Estimates for ideal, clean interfaces

| compound | functional | remark | interface separation energy [J/m^2] |
|---|---|---|---|
| Hf(0001) grown on NdGa<sub>2</sub>(10-12) | ML-estimated r²SCAN+rVV10 | - | 2.84 |
| Mo<sub>2</sub>GaC(0001) grown on SrMg(110) | ML-estimated r²SCAN+rVV10 | - | 2.38 |
| MgB<sub>4</sub>(100) grown on TlInTe<sub>2</sub>(100) | ML-estimated r²SCAN+rVV10 | - | 0.49 |
| Fe<sub>4</sub>N(100) grown on SmSF(001) | ML-estimated r²SCAN+rVV10 | this method failed a lab check: work of separation | 2.37 |